{"compound": "GdCrOS2", "space_group": "C2/m", "method": "ML-r2SCAN shifted to the HSE06 gap", "threshold energy for direct absorption of 1 per micrometer [eV]": 2.02}
{"compound": "Cs2Sc2PuS6", "space_group": "No. 12", "method": "ML-r2SCAN+rVV10 shifted to the HSE06 gap", "threshold energy for direct absorption of 1 per micrometer [eV]": 2.22}
{"compound": "C11H14IGeO2", "space_group": "No. 15", "method": "ML-r2SCAN+rVV10 shifted to the HSE06 gap", "threshold energy for direct absorption of 1 per micrometer [eV]": 3.96}
{"compound": "Na5Os2F12", "space_group": "C2/m", "method": "ML-r2SCAN shifted to the HSE06 gap", "threshold energy for direct absorption of 1 per micrometer [eV]": 2.12}
{"compound": "Li2ScNpS6", "space_group": "R-3", "method": "ML-r2SCAN shifted to the HSE06 gap with spin–orbit coupling", "threshold energy for direct absorption of 1 per micrometer [eV]": 1.51}
{"compound": "proustite (Ag3AsS3)", "method": "ML-r2SCAN shifted to the HSE06 gap", "threshold energy for direct absorption of 1 per micrometer [eV]": 2.62}
{"compound": "BeIn2Br4", "space_group": "No. 11", "method": "ML-r2SCAN+rVV10 shifted to the HSE06 gap", "threshold energy for direct absorption of 1 per micrometer [eV]": 3.27}
{"compound": "SrNdAgSe2S", "space_group": "No. 12", "method": "ML-r2SCAN shifted to the HSE06 gap", "threshold energy for direct absorption of 1 per micrometer [eV]": 2.44}
{"compound": "Bi3LaSe6", "space_group": "No. 11", "method": "ML-r2SCAN shifted to the HSE06 gap with spin–orbit coupling", "threshold energy for direct absorption of 1 per micrometer [eV]": 1.14}
{"compound": "MgZnF4", "space_group": "C2/c", "method": "ML-r2SCAN shifted to the HSE06 gap", "threshold energy for direct absorption of 1 per micrometer [eV]": 7.92}
{"compound": "Ba2YTaO6", "space_group": "No. 12", "method": "ML-r2SCAN shifted to the HSE06 gap", "threshold energy for direct absorption of 1 per micrometer [eV]": 5.44}
{"compound": "Cs2NaCrF6", "space_group": "No. 15", "method": "ML-r2SCAN+U shifted to the HSE06 gap", "threshold energy for direct absorption of 1 per micrometer [eV]": 7.29}